{"formula": "Sc(OH)S", "sg": "C2/c", "xc": "ML-r2SCAN", "formation energy [eV per atom]": -2.12}
{"formula": "In0.4375Al0.5Ga0.0625As/InP on a (001) InP substrate", "xc": "ML-HSE06 + spin-orbit coupling", "remark": "this method failed a lab check", "electron barrier from the first layer into the second [eV]": -0.22}
{"formula": "a-Al-Y-Sc-O-N (cation ratio Al:Y:Sc = 44:37:19, N/(N+O) = 0.15)", "xc": "ML-r2SCAN+rVV10", "remark": "a learned potential made the glass", "formation energy [eV/atom]": -3.25}
{"formula": "amorphous In39Zn33Si24Hf4 oxide", "xc": "ML-r2SCAN+rVV10", "remark": "a learned potential made the glass", "Young's modulus [GPa]": 95}
{"formula": "Sr2TeI2", "sg": "P-3m1", "xc": "ML-r2SCAN+rVV10", "electron effective mass [electron masses]": 0.56}
{"formula": "Y5Mg10Al2Zn3Ge4", "sg": "I4/mcm", "xc": "ML-r2SCAN", "shear modulus [GPa]": 46.2}
{"formula": "Os on amorphous ZrO2 with 2 O/nm² between them", "xc": "ML-r2SCAN", "remark": "a learned potential made the glass; this method failed a lab check", "effective work function [eV]": 4.67}
{"formula": "Mg9Al5N21", "sg": "P3", "case": "diffusion of interstitial N, path: the easiest", "xc": "ML-r2SCAN on a learned potential's paths", "migration barrier [eV]": 1.42}
{"formula": "Ir(001) on SiC(11−20) (4H structure)", "xc": "ML-r2SCAN+rVV10 with HSE06 band edges", "electron barrier [eV]": 1.78}
{"formula": "Li2TaN2F", "sg": "P-3m1", "xc": "ML-r2SCAN", "electronic permittivity by r2SCAN": 6.26}
{"formula": "Ba2MnH6", "sg": "Fm-3m", "xc": "ML-r2SCAN", "estimated band gap [eV]": 0.24}
{"formula": "a-Sr–Sb–Te (7 at.% Sr, 64 at.% Sb and 29 at.% Te)", "xc": "ML-r2SCAN with HSE06's shift", "remark": "a learned potential made the glass; this method failed a lab check", "estimated Tauc gap [eV]": 0.41}
{"formula": "Al4GeC4", "sg": "Pnma", "case": "(011) surface plane", "xc": "ML-r2SCAN+rVV10", "ionization energy [eV]": 4.34}
{"formula": "Ti2AgCd", "sg": "P4mm", "xc": "ML-HSE06", "estimated band gap [eV]": 0.00}
{"formula": "1L HfS2 on a Td-WTe2 electrode", "xc": "ML-r2SCAN+rVV10 with HSE06 band edges", "remark": "this method failed a lab check", "electron barrier [eV]": 0.24}
{"formula": "ordered Cd0.5Zn0.5Sb0.5As0.5", "sg": "Pca21", "xc": "ML-r2SCAN", "remark": "without LO-TO splitting", "highest zone-center phonon [cm⁻¹]": 215}
{"formula": "Ba(OH)2·3H2O", "sg": "Pnma", "xc": "ML-r2SCAN+rVV10", "hole mass [m_e]": 9.9}
{"formula": "ScMgPd5Rh2", "sg": "P4/mmm", "xc": "ML-r2SCAN", "shear modulus [GPa]": 62}
{"formula": "NiGeRuO5", "sg": "Cc", "xc": "ML-r2SCAN+U", "bulk modulus [GPa]": 199}
{"formula": "Sb2Te5", "sg": "Cc", "case": "(010) surface plane, from the bulk band edges", "xc": "ML-r2SCAN+rVV10", "ionization energy [eV]": 4.83}
{"formula": "amorphous magnesium silicon oxynitride (Mg0.59Si0.41O1.267N0.095)", "xc": "ML-HSE06", "remark": "a learned potential made the glass", "estimated gap with tail states [eV]": 4.61}
{"formula": "face-centered cubic gold", "case": "yttrium dissolved at low concentration", "xc": "ML-r2SCAN", "heat of solution from its element [eV]": -2.72}
{"formula": "Ti3Ga contact on Ge(111)", "xc": "ML-r2SCAN with HSE06 band edges", "remark": "this method failed a lab check", "electron barrier [eV]": 0.49}
{"formula": "CuCrP2O7", "sg": "P1", "xc": "ML-r2SCAN+U", "electron effective mass [electron masses]": 9.0}
{"formula": "MgGeP2", "sg": "I-42d", "case": "(100) surface", "xc": "an ML model of the study of adsorption in HSE06+D4 (starting from r2SCAN's structures)", "adsorption energy of CO by HSE06+D4 [eV]": -0.58}
{"formula": "Sr2NiRuO6", "sg": "I4/m", "xc": "ML-r2SCAN+U", "estimated band gap [eV]": 0.00}
{"formula": "monolayer GeSe on Ag(110)", "xc": "ML-r2SCAN+rVV10", "unrelaxed work of separation [J/m²]": 0.97}
{"formula": "a-AlTaOx (Al:Ta = 78:22)", "xc": "ML-r2SCAN+rVV10", "remark": "a learned potential made the glass", "formation energy [eV/atom]": -3.17}
{"formula": "Ti11SiGeC2", "sg": "P1", "xc": "ML-r2SCAN, quasi-harmonic to first order", "mean linear thermal expansion at 300 K by r2SCAN [10⁻⁶/K]": 7.1}
{"formula": "YIr contact on InGaAs2(110)", "xc": "ML-r2SCAN", "interface energy [J/m²]": -0.32}
{"formula": "Zr13Cr42InPtW14", "sg": "P-3m1", "case": "(0001) surface plane", "xc": "ML-r2SCAN", "work function [eV]": 3.84}
{"formula": "amorphous Te74Al13Tm13 oxide", "xc": "ML-r2SCAN+rVV10", "remark": "a learned potential made the glass", "formation energy [eV/atom]": -1.64}